Estimated by a model fitted to DFT

We ran surrogate r²SCAN+rVV10 on Fm-3m VH2(110) on I4mm Pb2ZrTiO6(100) [perovskite (110)] (remark: this method failed a lab check: work of separation) and found that its ideal work of separation (W_sep) is 1.73 J/m^2.
When P-6m2 WC(10-10) on Pnma HfSi(001) is calculated with surrogate r²SCAN+rVV10, the ideal work of separation (W_sep) is 3.25 J/m^2.
We ran surrogate r²SCAN+rVV10 on the NaCl-type LiI(100)/PbFCl-type LaSF(001) interface and found that its ideal work of separation (W_sep) is 0.75 J/m^2.
We ran surrogate r²SCAN+rVV10 on the orthorhombic BeSiN2(010)/rhombohedral MgCN2(01-12) interface and found that its ideal work of separation (W_sep) is 0.92 J/m^2.
When Fd-3m LaRu2(100) on Cmcm ZrSi2(010) is calculated with surrogate r²SCAN+rVV10, the ideal work of separation (W_sep) is 4.53 J/m^2.
When P6/mmm FeSn(20-21) on C2/m BaBiO3(10-1) is calculated with surrogate r²SCAN+rVV10 (remark: this method failed a lab check: work of separation), the ideal work of separation (W_sep) is 2.19 J/m^2.
We ran surrogate r²SCAN+rVV10 on R32 Ni3Se2(10-11) on I4/mmm Rb2HgO2(001) (remark: this method failed a lab check: work of separation) and found that its ideal work of separation (W_sep) is 0.32 J/m^2.
When the hexagonal Co(0001)/β-BiF3(010) interface is calculated with surrogate r²SCAN+rVV10 (remark: this method failed a lab check: work of separation), the ideal work of separation (W_sep) is 0.75 J/m^2.
When the tetragonal Fe2B(001)/trigonal CaCd2P2(0001) interface is calculated with surrogate r²SCAN+rVV10 (remark: this method failed a lab check: work of separation), the ideal work of separation (W_sep) is 1.91 J/m^2.
When the body-centered cubic Nb(100)/trigonal SiTe2(0001) interface is calculated with surrogate r²SCAN+rVV10, the ideal work of separation (W_sep) is 3.31 J/m^2.
When the hexagonal LaGa2(10-12)/tetragonal SrTiN2(001) interface is calculated with surrogate r²SCAN+rVV10 (remark: this method failed a lab check: work of separation), the ideal work of separation (W_sep) is 1.01 J/m^2.
We ran surrogate r²SCAN+rVV10 on the hexagonal MoC(10-10)/tetragonal KN3(112) interface (remark: this method failed a lab check: work of separation) and found that its ideal work of separation (W_sep) is 0.79 J/m^2.
When the tetragonal CoSn2(101)/orthorhombic Nb5B6(010) interface is calculated with surrogate r²SCAN+rVV10, the ideal work of separation (W_sep) is 3.33 J/m^2.
When the cubic HfN(100)/hexagonal Dy(10-10) interface is calculated with surrogate r²SCAN+rVV10, the ideal work of separation (W_sep) is 2.29 J/m^2.
When the zinc-blende AgI(110)/monoclinic Sc2Si2O7(010) interface is calculated with surrogate r²SCAN+rVV10, the ideal work of separation (W_sep) is 0.62 J/m^2.
We ran surrogate r²SCAN+rVV10 on the cubic LuPd(110)/rhombohedral B(01-12) interface (remark: this method failed a lab check: work of separation) and found that its ideal work of separation (W_sep) is 3.7 J/m^2.
We ran surrogate r²SCAN+rVV10 on the cubic ScPt3(100)/orthorhombic In4Se3(010) interface (remark: this method failed a lab check: work of separation) and found that its ideal work of separation (W_sep) is 1.39 J/m^2.
We ran surrogate r²SCAN+rVV10 on the orthorhombic YGe3(010)/tetragonal Ni3P(110) interface and found that its ideal work of separation (W_sep) is 2.8 J/m^2.
We ran surrogate r²SCAN+rVV10 on the cubic FeNi3(110)/A15 W(100) interface and found that its ideal work of separation (W_sep) is 5.38 J/m^2.
When P-4m2 HgCdTe2(100) [zincblende (110)] on Pnma Sb2Se3(100) is calculated with surrogate r²SCAN+rVV10, the ideal work of separation (W_sep) is 0.21 J/m^2.
When the orthorhombic BaSiN2(010)/rhombohedral LaAlO3(11-20) interface is calculated with surrogate r²SCAN+rVV10, the ideal work of separation (W_sep) is 0.71 J/m^2.
When the anti-ThCr2Si2-type La2BiO2(101)/face-centered cubic Pb(100) interface is calculated with surrogate r²SCAN+rVV10, the ideal work of separation (W_sep) is 0.85 J/m^2.
When the hexagonal LaCu2(0001)/cubic Mg2Sn(111) interface is calculated with surrogate r²SCAN+rVV10 (remark: this method failed a lab check: work of separation), the ideal work of separation (W_sep) is 1.59 J/m^2.
When a Ca(111)/ZrO2-terminated BaZrO3(001) stack is calculated with surrogate r²SCAN+rVV10 (remark: this method failed a lab check: a work of adhesion's change between two substrates), the separation work is 1.23 J/m^2.